Surrogate-model predictions.

[ML-DFT (r2SCAN)] NiSr6Si2 (P-62m): solar absorptance of an opaque sample = 54.6 %
[ML-DFT (r2SCAN)] ZrNaSb (P63/mmc): solar absorptance of an opaque sample = 53.9 %
[ML-DFT (r2SCAN)] WHf3Zr2 (R-3m): solar absorptance of an opaque sample = 41.1 %
[ML-DFT (r2SCAN)] GaFe3Ge (R-3m): solar absorptance of an opaque sample = 42.2 %
[ML-DFT (r2SCAN)] Pd2Zn2HfO (Cmmm): solar absorptance of an opaque sample = 43.8 %
[ML-DFT (r2SCAN)] Ga3Cr2Zr (P6/mmm): solar absorptance of an opaque sample = 46.9 %
[ML-DFT (r2SCAN)] CuSn4Y5 (P4/mmm): solar absorptance of an opaque sample = 46.2 %
[ML-DFT (r2SCAN)] Pd2NiTe2 (P21/m): solar absorptance of an opaque sample = 39.4 %
[ML-DFT (r2SCAN)] Al9Ni6ScTb2 (P6/mmm): solar absorptance of an opaque sample = 41.6 %
[ML-r2SCAN+rVV10] Zr3FeGeRh3O16 (R3m): solar absorptance of an opaque sample = 78.7 %
[ML-DFT (r2SCAN)] Zr3Hf3SeS2N3 (P4mm): solar absorptance of an opaque sample = 43.8 %
[ML-DFT (r2SCAN)] Gd3Hf5 (Pmm2): solar absorptance of an opaque sample = 43.6 %
[ML-DFT (r2SCAN)] CuRh9Ca2 (P4/mmm): solar absorptance of an opaque sample = 26.0 %
[ML-DFT (r2SCAN)] Rh3TiSc2Sr6Se18 (F-43m): solar absorptance of an opaque sample = 69.4 %
[ML-DFT (r2SCAN)] Ni2Ge5Sn (Pbam): solar absorptance of an opaque sample = 31.2 %
[ML-DFT (r2SCAN)] AuF12 (I4/mmm): solar absorptance of an opaque sample = 82.2 %